Estimated by a model fitted to DFT

the trigonal PtSe2 (0001)/rhombohedral Sb2Te3 (0001) interface was studied in ML-estimated r2SCAN+rVV10 (remark: this method failed a lab check: work of separation), where its ideal work of separation (W_sep) equals 0.31 J/m².

Within ML-estimated r2SCAN+rVV10, the zircon-type CaCrO4 (101)/rhombohedral CuGaO2 (01-12) interface is found to have an ideal work of separation (W_sep) of 0.89 J/m².

Within ML-estimated r2SCAN+rVV10, the hexagonal K3Bi (0001)/cubic InAs (110) interface is found to have an ideal work of separation (W_sep) of 0.37 J/m².

Within ML-estimated r2SCAN+rVV10, Fd-3m YPt2(110) on Fm-3m Th(111) is found to have an ideal work of separation (W_sep) of 3.62 J/m².

the CuPd (110)–C49-type TiSi2 (010) interface was studied in ML-estimated r2SCAN+rVV10 (remark: this method has passed no lab check, and failed one on pairs that react), where its separation work equals 3.7 J/m².

the Rh (111)–Mo-terminated MoB2 (0001) interface was studied in ML-estimated r2SCAN+rVV10 (remark: this method has passed no lab check, and failed one on pairs that react), where its separation work equals 5.48 J/m².

the Pb (001)–MgGa2O4 (001) interface was studied in ML-estimated r2SCAN+rVV10 (remark: this method failed a lab check: a work of adhesion's change between two substrates), where its separation work equals 0.44 J/m².

the bcc Nb (100)/tetragonal NbAs (001) interface was studied in ML-estimated r2SCAN+rVV10, where its ideal work of separation (W_sep) equals 4.67 J/m².

Within ML-estimated r2SCAN+rVV10, the hexagonal Ti (10-11)/cubic Ba3SnO (100) interface is found to have an ideal work of separation (W_sep) of 1.98 J/m².

Within ML-estimated r2SCAN+rVV10, I4/mcm Ni2B(211) on Pa-3 MgTe2(100) (remark: this method failed a lab check: work of separation) is found to have an ideal work of separation (W_sep) of 1.51 J/m².

Within ML-estimated r2SCAN+rVV10, the hexagonal LaGa2 (10-12)/hexagonal Mg (10-10) interface is found to have an ideal work of separation (W_sep) of 1.54 J/m².

the cubic TmMg (110)/trigonal CaMg2As2 (0001) interface was studied in ML-estimated r2SCAN+rVV10 (remark: this method failed a lab check: work of separation), where its ideal work of separation (W_sep) equals 1.27 J/m².

the Ta (110)–Ta-terminated TaB2 (0001) interface was studied in ML-estimated r2SCAN+rVV10 (remark: this method has passed no lab check, and failed one on pairs that react), where its separation work equals 5.76 J/m².

Within ML-estimated r2SCAN+rVV10, the cubic PtSn2 (110)/trigonal CaMg2N2 (0001) interface (remark: this method failed a lab check: work of separation) is found to have an ideal work of separation (W_sep) of 0.87 J/m².

Within ML-estimated r2SCAN+rVV10, the cubic CaSe (100)/rhombohedral RbPrSe2 (10-11) interface is found to have an ideal work of separation (W_sep) of 0.31 J/m².

the cubic MgRh2O4 (110)/cubic SrZrO3 (110) interface was studied in ML-estimated r2SCAN+rVV10, where its ideal work of separation (W_sep) equals 2.99 J/m².

the B2 TiTc (110)/rock-salt LuN (100) interface was studied in ML-estimated r2SCAN+rVV10 (remark: this method failed a lab check: work of separation), where its ideal work of separation (W_sep) equals 2.03 J/m².

the cubic AcH2 (111)/hexagonal Ti2AlC (0001) interface was studied in ML-estimated r2SCAN+rVV10, where its ideal work of separation (W_sep) equals 2.2 J/m².

the fluorite-type NiSi2 (111)/trigonal HfSe2 (0001) interface was studied in ML-estimated r2SCAN+rVV10 (remark: this method failed a lab check: work of separation), where its ideal work of separation (W_sep) equals 0.54 J/m².

the CuPd (110)–BaSO4 (100) interface was studied in ML-estimated r2SCAN+rVV10 (remark: this method failed a lab check: a work of adhesion's change between two substrates), where its separation work equals 0.64 J/m².

Within ML-estimated r2SCAN+rVV10, the AlB2-type YSi2 (11-20)/cubic InP (111)B interface (remark: this method failed a lab check: work of separation) is found to have an ideal work of separation (W_sep) of 1.3 J/m².

Within ML-estimated r2SCAN+rVV10, the hexagonal LiPd (10-10)/cubic CaTe (100) interface (remark: this method failed a lab check: work of separation) is found to have an ideal work of separation (W_sep) of 1.42 J/m².

Within ML-estimated r2SCAN+rVV10, the hexagonal AlB2 (0001)/rhombohedral NaHoS2 (0001) interface (remark: this method failed a lab check: work of separation) is found to have an ideal work of separation (W_sep) of 0.46 J/m².

Within ML-estimated r2SCAN+rVV10, I4/m Ti5Se4(100) on I4/mmm Pt2Si(112) is found to have an ideal work of separation (W_sep) of 1.33 J/m².